# Machine-learning estimates for real and hypothetical materials

ML-r2SCAN+U gives Li$_2$CrIrO$_6$ (I4/m, no. 87) a volume per atom of 9.60 Å³/atom.

ML-r2SCAN + SOC gives NH4LuP2O7 (P21/c) a r²SCAN energy gap with spin-orbit interaction of 5.95 eV.

ML-DFT (r2SCAN) predicts that SrMg4Ga2 (P42/mnm) has a σ$_{abs}$/V for a small spherical nanoparticle in water at λ = 400–700 nm of 14.7 μm²/μm³.

ML-DFT (r2SCAN) gives F$_2$IrO$_3$ (Immm, no. 71) an ε$_2$ at 3 eV excluding the intraband (Drude) term of 1.59.

ML-DFT (r2SCAN) predicts that OsPa2 (C2/m) has an ε$_2$ at 1.5 eV excluding the intraband (Drude) term of 32.1.

ML-r2SCAN+U+rVV10 shifted to the HSE06 gap gives LiCoPO4 (C2/c) a real part of the complex refractive index at 589 nm of 1.75.

ML-r2SCAN+rVV10 predicts that KNaGa2C4O12 (P21/m) has a cohesive energy of 5.44 eV atom⁻¹.

ML-r2SCAN shifted to the HSE06 gap + SOC gives Mg2AlIn3Se6S2 (I-4) an ordinary index n$_o$ at 589 nm (E ⊥ c) of 2.59.